# Estimates from a network trained on simulations for possibly hypothetical materials

With ML-r2SCAN+rVV10, we obtain for the (100) surface of Pd2O(SO4) (P2/m) a work function Φ of 6.21 eV.
With ML-r2SCAN, we obtain for a (201)-oriented Fe4Rh3Pd surface (P4/nmm, tetragonal) a work function Φ of 4.54 eV.
With ML-r2SCAN, we obtain for a (103)-oriented Zr2Ru4IrSi surface (P4/mmm, tetragonal) a work function Φ of 4.19 eV.
Calculations on the (111) surface of HfTiNb4S18 (Pm) with ML-r2SCAN yield a work function Φ of 5.09 eV.
Calculations on a (0001)-oriented Ba5Pd4Cu4 surface (R-3m, rhombohedral) with ML-r2SCAN+rVV10 yield a work function Φ of 2.54 eV.
With ML-r2SCAN, we obtain for a (130)-oriented Ir3NiB3 surface (Cmcm, orthorhombic) a work function Φ of 5.23 eV.
With ML-r2SCAN, we obtain for the (131) facet of lanthanum trialuminide (LaAl3) (Cmcm, orthorhombic) a work function Φ of 3.77 eV.
Calculations on a (001)-oriented Ti16O31 surface (C2/m, monoclinic) with ML-r2SCAN yield a work function Φ of 4.02 eV.